Estimated by a model fitted to DFT

ML-estimated r2SCAN+rVV10 run on LuRh2(100)/Gd3NbO7(010) interface (remark: this method failed a lab check: work of separation) finished: work of separation = 2.1 J/m²
ML-estimated r2SCAN+rVV10 run on ruthenium(0001) in contact with tantalum(V) nitride (011) (remark: this method failed its lab check) finished: work of separation = 2.1 J/m²
ML-estimated r2SCAN+rVV10 run on vanadium(110) in contact with titanium monoboride (210) (remark: this method has passed no lab check, and failed one on pairs that react) finished: work of separation = 4.8 J/m²
ML-estimated r2SCAN+rVV10 run on molybdenum(100)/Cu3AsS4(110) interface (remark: this method failed a lab check: work of separation) finished: work of separation = 3.6 J/m²
ML-estimated r2SCAN+rVV10 run on yttrium monosilicide (010)/indium arsenide (111)A interface (remark: this method failed a lab check: work of separation) finished: work of separation = 1.6 J/m²
ML-estimated r2SCAN+rVV10 run on P6/mmm AlB2(0001) on Pnma BaI2(100) (remark: this method failed a lab check: work of separation) finished: work of separation = 0.3 J/m²
ML-estimated r2SCAN+rVV10 run on lutetium phosphate (110)/AgCu2PS4(110) interface finished: work of separation = 0.5 J/m²
ML-estimated r2SCAN+rVV10 run on titanium(0001) in contact with molybdenum monocarbide (10−11) (remark: this method has passed no lab check, and failed one on pairs that react) finished: work of separation = 4.9 J/m²
ML-estimated r2SCAN+rVV10 run on gold(100)/Ti4O5(101) interface finished: work of separation = 3.1 J/m²
ML-estimated r2SCAN+rVV10 run on HfIr3(100)/tungsten trioxide (001) interface (remark: this method failed a lab check: work of separation) finished: work of separation = 2 J/m²
ML-estimated r2SCAN+rVV10 run on K2MgH4(001)/cadmium telluride (100) interface finished: work of separation = 0.5 J/m²
ML-estimated r2SCAN+rVV10 run on calcium(111) in contact with osmium dioxide (110) (remark: this method has passed no lab check, and failed one on pairs that react) finished: work of separation = 3.8 J/m²